ML estimates for known or invented materials (not simulated directly)

With ML-HSE06, we obtain for ZnSnAs2P4 (space group I2_12_12_1) an αe of 30 Å³ per formula unit. Calculations on Mg2BN2Br (space group R-3m) with ML-HSE06 yield an αe of 9 Å³ per formula unit. Calculations on AlWO4 (space group C2/m) with ML-HSE06 yield an αe of 8 Å³ per formula unit. Calculations on Cr4Bi3WO13 (space group P2_1/c) with ML-r2SCAN+U and HSE06 yield an αe of 38 Å³ per formula unit. With ML-r2SCAN, we obtain for Sr2Be3SnOF12 (space group P-1) an αe of 15 Å³ per formula unit. Calculations on NaCoAsO4 (space group Imma) with ML-HSE06 yield an αe of 8 Å³ per formula unit. With ML-r2SCAN, we obtain for ZnScRhO4 (space group Imma) an αe of 11 Å³ per formula unit. Calculations on CsInTiO4 (space group Pnma) with ML-r2SCAN yield an αe of 13 Å³ per formula unit. With ML-HSE06, we obtain for AcTiO3 (space group Pnma) an αe of 9 Å³ per formula unit. Calculations on Cu2HgSiSe3O (space group Cm) with ML-r2SCAN yield an αe of 28 Å³ per formula unit. With ML-r2SCAN, we obtain for NaNb3O8 (space group Cmcm) an αe of 20 Å³ per formula unit. With ML-HSE06, we obtain for Mg3O2F4 (space group P42/mnm) an αe of 6.6 Å³ per formula unit.